Neither calculated nor measured, every value below is a machine-learned model's estimate of what the named method would find. Some random noise has been added.

In the case of a complex of a single Na atom replacing In and Al at an interstitial site at nearest-neighbour separation in InP (F-43m), the neutral-pair binding energy from ML-predicted HSE06 is 2.74 eV.
We report the ML-predicted HSE06 neutral-pair binding energy for a pair of adjacent defects in InP comprising one S atom in place of a host P atom and an extra C atom between lattice sites as 1.0 eV.
Property: pairwise binding energy; system: the Pt-on-Mg substitution and a single Re atom replacing Mg side by side in rock-salt MgO (remark: all defects neutral); ML-predicted HSE06 value: 1.5 eV.
In the ML-predicted HSE06 description of tetragonal SrTiO3 containing the B_Ti substitutional defect and the B_i defect as nearest neighbours, the pairing energy (isolated neutral defects minus neutral pair, positive if bound) is 4.91 eV.
Next is a substitutional S atom directly beside the vanadium interstitial in diamond, where ML-predicted HSE06 puts the binding energy (cost of moving the two defects far apart, all species neutral) at about 1.7 eV.
The ML-predicted HSE06 prediction for the binding energy (drop in energy from two distant neutral defects to one neutral pair) of a single Sr atom replacing Ga and an extra C atom between lattice sites in adjacent positions in the wurtzite GaN lattice is 1.85 eV.
Here the neutral-pair binding energy (positive when the pair is more stable than its separate neutral parts) for an interstitial Ta atom adjacent to a single B atom replacing Ca in CaF2 is given by ML-predicted HSE06 as about 2.2 eV.
At the ML-predicted HSE06 level, the neutral-pair binding energy for the first-neighbour pair formed by an interstitial Cr atom and Sb on the La sublattice in hexagonal La2O3 is about 1.9 eV.
At the ML-predicted HSE06 level, the neutral-state binding energy for Cu at an interstitial site in the first coordination shell of an interstitial C atom in CeO2 (Fm-3m) is about 2.7 eV.
Note that the ML-predicted HSE06 pair binding strength (energy by which the neutral pair lies below its separate neutral constituents) for the first-neighbour pair formed by interstitial Fe and one N atom in place of a host O atom in Al2O3 (C2/m) is 4.79 eV.
For the 1NN complex of Cu at an interstitial site with an extra Ru atom between lattice sites in GaAs (F-43m), we find the ML-predicted HSE06 pair binding strength (energy by which the neutral pair lies below its separate neutral constituents) to be 0.61 eV.
Within ML-predicted HSE06, the neutral-state binding energy for W at an interstitial site and Ba at a site normally held by N side by side in Si2N2O comes to 4.89 eV.
If you need the neutral-pair binding energy for one Cr atom in an interstitial position as a nearest neighbour of the Zn vacancy in wurtzite ZnO, ML-predicted HSE06 gives 7.4 eV.
In this work, the binding energy (drop in energy from two distant neutral defects to one neutral pair) for substitutional Se on the Te site and the P-on-Te substitution on neighbouring sites in zinc-blende CdTe at the ML-predicted HSE06 level is 0.27 eV.
